Surrogate-model predictions

Within ML-HSE06, a V_Si vacancy paired with a N_i interstitial in diamond cubic Si [Fd-3m] (remark: shallow levels aren't counted) is found to have a E(0/-1) − E_VBM of 0.78 eV.

The 1NN complex of the Sn_Ga substitutional defect with As on the Ga sublattice in β-Ga2O3 [C2/m] was studied in ML-estimated HSE06, where its binding energy (positive if they attract) (As_Ga(+2) + Sn_Ga(+1) → As_Ga–Sn_Ga(+3)) equals -0.67 eV.

The +2 state of the interstitial Cr atom in Al2O3 (θ-phase) was studied in ML-r2SCAN, where its hopping barrier for long-range diffusion equals 0.83 eV.

Within surrogate r2SCAN, Al migration by the interstitial mechanism in GeO2 [P42/mnm] (rutile, charge +1) is found to have a hopping barrier for long-range diffusion of 1.64 eV.